# Output of a DFT surrogate for possibly hypothetical materials (not simulated directly)

We ran an ML model of the study of a defect (r2SCAN, against HSE06's band edges, with one trapped carrier's self-interaction removed) on Na vacancy in NaAlZrO4 [Pnma] (remark: further charges may be stable) and found that its defect formation enthalpy at mid-gap EF under the growth conditions most favourable to the defect is 0.17 eV. We ran ML-r2SCAN+rVV10 on AgMg(110) on an antifluorite-type Li2O(111) substrate (remark: this method failed a lab check) and found that its interfacial cleavage energy is 0.44 J/m². We ran ML-r²SCAN on ScTi4Nb3Zn4Rh4 [P-3] and found that its shear modulus μ is 50 GPa. When YPt2InSb [P21/m, No. 11] is calculated with ML-r²SCAN, the unscreened plasma frequency is 4.17 eV.